Learned estimates of DFT results

Crystal & Symmetry & Method & Result \\
\hline
Mg3OCl5 & Cmmm & ML-HSE06 hybrid DFT & estimated energy band gap 4.77 eV \\
monolayer ZrS3 on a RuAl(110) electrode & - & ML-r2SCAN+rVV10 & unrelaxed work of adhesion 3.35 J/m² \\
Na2ZnSi & Cmcm & ML-r2SCAN meta-GGA & shear modulus of elasticity 19.7 GPa \\
SmMgAgP2 & P3m1 & ML-r2SCAN meta-GGA & effective mass (holes) 0.38 m_0 \\